LuBeAsTe (space group P3m1) | an ML model of an optimally tuned hybrid with spin-orbit coupling | predicted band gap E_g 1.11 eV
Fr4MgTi2Cu3Te8 (space group Cmmm) | ML-hybrid DFT (HSE06) | predicted band gap E_g 1.06 eV
C14H12CdN8S2 (space group P-1) | ML-hybrid DFT (HSE06) | predicted band gap E_g 3.48 eV
Li3AsO4 (space group I-42m) | ML-hybrid DFT (HSE06) | predicted band gap E_g 6.45 eV
AgSiS3 (space group R-3) | ML-HSE06+D3 | predicted band gap E_g 0.14 eV
LaZr4Se8 (space group R-3m) | ML-hybrid DFT (HSE06) | predicted band gap E_g 0.00 eV
PTeS3 (space group P21/c) | ML-hybrid DFT (HSE06) | predicted band gap E_g 1.50 eV
SrUP2S8 (space group P42/mbc) | ML-hybrid DFT (HSE06) | predicted band gap E_g 2.66 eV
Tl2SrF8 (space group C2/m) | ML-hybrid DFT (HSE06) | predicted band gap E_g 4.29 eV
La2AlO4 (space group I4/mmm) | ML-hybrid DFT (HSE06) | predicted band gap E_g 0.00 eV
LaPm(PO4)2 (space group C2/m) | ML-hybrid DFT (HSE06) (remark: 4f levels left out) | predicted band gap E_g 6.79 eV
K2Na2Li2BiP (space group P1) | ML-hybrid DFT (HSE06) | predicted band gap E_g 0.97 eV
Ca2BeN2 (space group I4/mmm) | ML-hybrid DFT (HSE06) | predicted band gap E_g 2.11 eV
HgRuCl6 (space group P2/m) | ML-hybrid DFT (HSE06) | predicted band gap E_g 1.82 eV
TaNbPtS (space group P4mm) | ML-hybrid DFT (HSE06) | predicted band gap E_g 0.00 eV
K3Ag2AlGe2S8 (space group P-1) | ML-hybrid DFT (HSE06) | predicted band gap E_g 3.14 eV